Output of a DFT surrogate for possibly hypothetical materials

With ML-HSE06, we obtain for K₃SiTe₃ (#15) a predicted least direct gap with spin-orbit coupling of 2.58 eV.

Calculations on Hf₃Mg₃ScTi₄Au (#8) with ML-r2SCAN yield an interband ε2 (0.75 eV) of 53.

Calculations on La₃ZnGa₁₂ (#123) with ML-r2SCAN yield a resistivity times mean free path of 17.3 ×10⁻¹⁶ Ω m².

With ML-r2SCAN+rVV10, we obtain for Ba₇HgSb₂O₂ (#139) a Debye temperature of 191 K.

With ML-r2SCAN, we obtain for LaY₇Ir₄Au₄C₄ (#160) a reflectance (550 nm) of 48.4 %.

With ML-r2SCAN, we obtain for Rh₃Ag₂Zn (#164) a daylight through a 10 nm film of 25.8 %.

Calculations on La₃ScO₆ (#36) with ML-r2SCAN yield an elastic constant (C13) of 82 GPa.

Calculations on Fm-3m ZrN(100) on F-43m GaAs(110), fit 2 with ML-r2SCAN+rVV10 yield an interface dipole of -2.58 eV.

With ML-r2SCAN, we obtain for Hf₇InAgGe₇Rh₄₂ (#156) a states at the Fermi level of 0.674 per eV per atom.

Calculations on Ba₂Ag₂HfS₅ (#12) with ML-r2SCAN with spin–orbit coupling yield a conduction spin splitting of 0.0 meV.

With ML-r2SCAN, we obtain for Nd₃Gd₄Mg₃N₃O₉ (#29) an electronic polarisability of 39.4 Å³ per formula unit.

Calculations on Ag2BAlSe4 (I-4) with ML-r2SCAN+rVV10 and r2SCAN yield a hole Frohlich coupling of 0.63.

Calculations on Bi₁₂TiO₂₀ (#197) with ML-r2SCAN+U and HSE06 yield a largest thickness coupling k2 of 4.39 %.

With ML-r2SCAN+U, we obtain for Sr2GeFeS6 (Fm-3m) a spin polarisation of current of 42 %.

Calculations on NbSc₃Al₂C₂ (#156) with ML-r2SCAN yield an interband ε2 (1.25 eV) of 21.2.

Calculations on Mg₃ZnSe₄ (#215) with ML-r2SCAN+rVV10 shifted to the HSE06 gap yield a refractive index at 589 nm of 2.26.

Calculations on ZnGaPS (#160) (at 300 kelvin) with ML-r2SCAN yield a lattice thermal conductivity (c) of 30.6 W/(m K).

With ML-r2SCAN, we obtain for Sr₂Pt₃AgGe₄ (#115) a permittivity at 633 nm (ε1) of -9.4.

With ML-r2SCAN, we obtain for LaScCo₁₀ (#47) a longitudinal sound speed of 5.10 km/s.

Calculations on Nb₂CuGa₂Nd₃ (#115) with ML-r2SCAN yield a reflectance (550 nm) of 54.4 %.

Calculations on BaTa₂O₆ (#62) with ML-r2SCAN yield a distance to the next valence band of 0.000 eV.

With ML-r2SCAN+rVV10 shifted to the HSE06 gap, we obtain for CsNaZrCl₆ (#163) a birefringence at 589 nm of 0.0030.

Calculations on MnS2 (R-3m) with ML-r2SCAN+rVV10 yield a largest atomic moment of 2.95 μB.

With ML-r2SCAN, we obtain for CsBiP₂Te₆ (#43) a highest polar longitudinal frequency of 379 cm-1.

With ML-r2SCAN+U, we obtain for Co₂FeGaO₆ (#54) a mean sound speed of 4.63 km/s.

Calculations on Rb₆Be₈O₁₁ (#160) with ML-r2SCAN yield a hole density of states mass of 9.5 m_e.

With ML-r2SCAN, we obtain for Ag₂Ga₂Ca (#12) a permittivity at 633 nm (ε2) of 17.8.

With ML-r2SCAN, we obtain for La6YIr (I4/mmm) a resistivity times mean free path along worst axis of 31.4 ×10⁻¹⁶ Ω m².

With ML-r2SCAN+rVV10 shifted to the HSE06 gap, we obtain for Li₂₂H₃₆FeN₆O₁₂ (#2) a refractive index at long wavelengths of 1.60.

Calculations on FrP₅ (#26) with ML-r2SCAN+rVV10 yield a Young's modulus of 35.2 GPa.

With ML-r2SCAN, we obtain for Nb2Ru3Cd (P4/mmm) a volume of 16.1 Å³ per atom.

With ML-r2SCAN, we obtain for CdSiF₆ (#148) an electron density of states mass of 0.61 m_e.